Surrogate-model predictions

{"formula": "orthorhombic W2C(010)/orthorhombic TiSi(210) junction", "xc": "ML-predicted r2SCAN+rVV10", "work of separation [J/m²]": 4.3}
{"formula": "cubic ZrRh3(100)/orthorhombic FeP2(010) junction", "xc": "ML-predicted r2SCAN+rVV10", "remark": "this method failed a lab check: work of separation", "work of separation [J/m²]": 3.91}
{"formula": "tetragonal VNi3(001)/rhombohedral RbDyS2(0001) junction", "xc": "ML-predicted r2SCAN+rVV10", "remark": "this method failed a lab check: work of separation", "work of separation [J/m²]": 0.42}
{"formula": "cubic HoTe(100)/hexagonal CrSb(10-10) junction", "xc": "ML-predicted r2SCAN+rVV10", "work of separation [J/m²]": 0.92}
{"formula": "P63/mmc Mg(10-10) on Fd-3m Ti2C(100)", "xc": "ML-predicted r2SCAN+rVV10", "work of separation [J/m²]": 1.81}
{"formula": "P42/mnm MoO2(100) on R-3m Bi(01-12)", "xc": "ML-predicted r2SCAN+rVV10", "work of separation [J/m²]": 0.46}
{"formula": "monoclinic TaSe3(001)/monoclinic ZrS3(001) junction", "xc": "ML-predicted r2SCAN+rVV10", "remark": "this method failed a lab check: work of separation", "work of separation [J/m²]": 0.25}
{"formula": "cubic TbHg(111)/orthorhombic ScSi(010) junction", "xc": "ML-predicted r2SCAN+rVV10", "work of separation [J/m²]": 2.01}